Estimates, from a fitted model

Columns: ML-estimated Debye temperature [K]; ML-estimated polycrystalline Young's modulus [GPa]; ML-estimated formation enthalpy [eV atom⁻¹]; ML-estimated average atomic volume [Å³]
Ti₂NiFeP₂, 570 287 -1.06 12.57
ZnCo, 400 161 -0.11 12.38
GeTi₃, 380 165 -0.48 16.29
Rh₂As₃Si₅, 440 181 -0.37 16.74
Nb₂MnC, 460 259 -0.37 13.48
Zr₃.₉₄Hf₀.₀₆Al₂O, 370 193 -1.20 17.66
Ho₃CoSi, 250 98 -0.56 22.8
ScPd₂Sn₀.₉₈Ge₀.₀₂, 280 108 -0.92 17.21
Sc₄Rh₇Si₆, 440 260 -1.13 14.84
LaGe₂N₂, 390 148 -0.76 16.38
Fe₁.₆Eu₀.₄O₃, 480 169 -2.06 11.53
Eu0.25Ca0.75, 180 19.2 -0.06 44.8
LaCuBi2 (space group P4/nmm), 180 66 -0.64 26.2
KFeSb, 210 42.6 -0.27 27.3
V₃N (space group Pm3̄n), 570 293 -0.73 11.27
Re3Ge6.71Ga0.29, 430 262 -0.05 15.52
Ni2ScSi (space group Fm-3m), 450 174 -0.74 13.16
MgNb₅Ge₂ (space group I4/mcm), 370 218 -0.37 17.18
Na2FeS2, 290 42.3 -1.06 20.9
Nd₃Ru₄Ni₁₃ (space group Pm3̄n), 340 168 -0.19 14.27
YMn2Co2, 330 130 -0.19 15.52
Li₃Y₃As₄, 350 107 -1.30 20.5
LuAl5Co, 490 186 -0.45 16.81
Ti₂AlC₀.₅₇N₀.₄₃, 730 287 -0.95 13.44
LaCr2Ni (space group Amm2), 240 72 -0.04 18.13
EuIr₂Ge₂, 230 141 -0.76 18.23
Ta₂Ga₂Fe₃Co₅Ni₄, 370 197 -0.26 12.28
YAgAs₂, 280 106 -0.82 20.3
La₀.₂₇Ba₀.₇₃Pd₃P, 220 107 -0.88 18.65
DyTc2, 230 107 -0.19 18.28
Eu₃IrSi (space group P2₁3), 170 58 -0.61 27.9
GaHg, 110 21.0 -0.03 20.9